Formula  Space group  System  Functional  Result
NaSr10LaTe8Se4  P1  -  ML-r2SCAN+rVV10 and r2SCAN  electron polaron binding 42 meV
Rb6S2Se  P31m  -  ML-r2SCAN + SOC  r2SCAN gap with the coupling 2.22 eV
ScY15O24  C2  -  ML-r2SCAN shifted to the HSE06 gap  efficiency of an ideal solar cell 0.5 μm thick by direct absorption 0.0 %
RbZnCrF6  P-31c  -  ML-r2SCAN+U  electron density of states mass 14.5 m_e
(C4H4N2)(C6H2O4Br2)  P-1  -  ML-r2SCAN+rVV10 shifted to the HSE06 gap  onset of direct absorption at 10 per μm 3.14 eV
Pd4NiMg7  P-3m1  -  ML-r²SCAN  mean interband ε2 from 800 to 2500 nm 26.7
GaGe2Si  I-42d  -  ML-r²SCAN  reflectance (650 nm) 26.4 %
Sm6Sb2PSe3  C2/m  -  ML-r2SCAN+rVV10  volume 27.3 Å³ per atom
CaMgSn2  P4/mmm  -  ML-r²SCAN  mean interband ε2 from 800 to 2500 nm 29.7
In2Te5  Cc  Al_{i}  ML-r2SCAN+rVV10, against HSE06's band edges  defect's deepest level, from the nearer band edge 0.58 eV
C13H13F3O3S  Cc  -  ML-r2SCAN+rVV10  distance to the next conduction band 0.01 eV
V4Co5Se5  I-4  -  ML-r2SCAN shifted to the HSE06 gap  onset of direct absorption at 10 per μm 1.74 eV